Rough figures, taken from calculations and perturbed at random.

We report the approximate HSE06 + SOC valence-band offset (Ge minus Si0.4375Ge0.5625) for the Ge/Si1−xGex (x = 0.5625) interface, coherently strained to (110)-oriented Ge as 0.2 eV.
For the Eb for neutral pair from neutral constituents (positive means attraction) for the Be(C)–P(C) center in C (Fd-3m, No. 227), the approximate HSE06 value is 5.06 eV.
Result for the As(Ge)–F(i) center in Ge, approximate HSE06 level, Eb for neutral pair from neutral constituents (positive means attraction): 1.3 eV.
The approximate r²SCAN value of the strongest segregation energy for Mg in Co at 400 K is -1.07 eV.
The activation energy of the diffusion coefficient for Zn migration by the vacancy mechanism in Co (P63/mmc, hcp, on Co's site, paired with a vacancy of Co), according to approximate r²SCAN, is about 3.08 eV.
We report the approximate r2SCAN+rVV10 with HSE06 band edges conduction-band offset (YOF minus TeO3) for R-3m YOF(0001) on R-3c TeO3(0001) as about 5.63 eV.
In approximate HSE06, the metastable (+/0) donor level above the valence band associated with the C(O)–Ca(Zr) center in baddeleyite (ZrO2) (remark: the host may rearrange around C_O–Ca_Zr(+1)) is about 3.76 eV.
Note that the approximate r2SCAN+rVV10 work of separation W_sep for Ga2AsP(100) [zincblende (110)] on cubic La2O3(110) is 1.7 J/m2.
For reference, the approximate HSE06 Eb for neutral pair from neutral constituents (positive means attraction) for the Mo(W)–H(i) center in tungstenite (WS2) (P6_3/mmc, No. 194) is -0.3 eV.
Here the Eb for (Li(Ga)–Li(Ga))^{4-} from Li(Ga)^{2-} + Li(Ga)^{2-} (positive means attraction) for the Li(Ga)–Li(Ga) center in monoclinic Ga2O3 (remark: Li_Ga–Li_Ga(-4) may not be converged) is given by approximate PBE0 as about -1.40 eV.
